Rough figures, taken from calculations and perturbed at random

Zr on the Hf site neighboring an O self-interstitial in ferroelectric orthorhombic HfO2 was studied in approximate hybrid DFT (HSE06), where its pair binding energy (neutral defects, isolated defects minus complex) equals 0.29 eV.

C on O's site next to Y on Zr's site in monoclinic ZrO2 (P21/c) was studied in approximate hybrid DFT (HSE06) (remark: C_O–Y_Zr(+5) may not be converged), where its charge-state transition level (5+/3+) referenced to the VBM equals 2.59 eV.

C on O's site next to F on O's site in alpha-Al2O3 (R-3c) was studied in approximate hybrid DFT (HSE06), where its pair binding energy (n-type limit, EF = Ec, isolated defects minus complex) equals 1.13 eV.